Approximate values: calculated results with some random noise added.

Within the approximate r2SCAN+rVV10 with HSE06 band edges approximation, the valence offset (film less substrate) for the RbLaO$_{2}$(10$\bar{1}$4)/SiGe(110) heterojunction takes the value about -0.85 eV.
Approximate DFT-HSE06 | hafnium incorporated on the indium sublattice paired with fluorine incorporated on the oxygen sublattice in IGZO (#10, alloy in an ordered configuration) | binding energy (positive if they attract) (between neutral defects) | 0.13 eV
For a hydrogen interstitial defect paired with the hafnium vacancy in monoclinic hafnium oxide (#14) (remark: the host may rearrange around v_Hf–H_i(-5); v_Hf–H_i(-5) may not be converged), the metastable transition level below conduction band (-4/-5) at the approximate DFT-HSE06 level of theory is 2.05 eV.
Applied to Sn in an hcp Co matrix (T = 700 K), approximate DFT-r2SCAN gives the segregation energy at the deepest site as -0.45 eV.
Applied to the oxygen vacancy paired with the oxygen vacancy in rutile titanium dioxide (#136) (remark: sensitive to the host's soft mode; v_O–v_O(+4) may not be converged), approximate DFT-r2SCAN gives the lowest energy found relative to the nearest pair (charge +4, 3.96 Å apart) as 2.3 eV.
For the binding energy (positive if they attract) (between neutral defects) of a nitrogen antisite on the boron site paired with a nitrogen antisite on the boron site in h-boron nitride, approximate DFT-HSE06 yields -0.1 eV.
For phosphorus incorporated on the nitrogen sublattice paired with germanium incorporated on the gallium sublattice in wurtzite gallium nitride (#186), approximate DFT-r2SCAN gives the lowest energy found relative to the nearest pair (charge +1, 4.54 Å apart) as about -0.1 eV.
For the segregation energy from the bulk for Sb for Si in the film (site 5, with 7 Ti and 1 Ge as neighbours) at a contact of amorphous Ti0.50(Si,Ge)0.50 on Si0.5Ge0.5, sample 21, the approximate r2SCAN (VASP, relaxed, spin orbit: False) value is about -1.25 eV.
Within the approximate DFT-r2SCAN approximation, the activation energy of diffusion for vacancy-mediated nickel diffusion on the silver sublattice in fcc silver (#225) takes the value about 2.35 eV.
Applied to a W$_{0.5}$Mo$_{0.5}$Se$_{2}$/WSSe van der Waals heterostructure, approximate r2SCAN+rVV10 with HSE06 band edges gives the electron barrier from the lower sheet into the upper as -0.40 eV.
